Estimates from a network trained on simulations.

KAsF6 (#148) / ML-r²SCAN / speed of longitudinal sound waves 3.16 km s⁻¹
YSn2 (#63) / ML-r²SCAN / speed of longitudinal sound waves 4.13 km s⁻¹
NdTa6NiSbMo10 (P-62m) / ML-r²SCAN / speed of longitudinal sound waves 5.04 km s⁻¹
Sr10Ce2Sb3O7 (#164) / ML-r²SCAN / speed of longitudinal sound waves 4.53 km s⁻¹
Pa6RuGe2 (#189) / ML-r²SCAN / speed of longitudinal sound waves 3.68 km s⁻¹
TaV3O4 (#47) / ML-r²SCAN / speed of longitudinal sound waves 6.65 km s⁻¹
InScS2 (#1) / ML-r²SCAN+rVV10 / speed of longitudinal sound waves 4.13 km s⁻¹
InPd6Zn (#123) / ML-r²SCAN / speed of longitudinal sound waves 4.34 km s⁻¹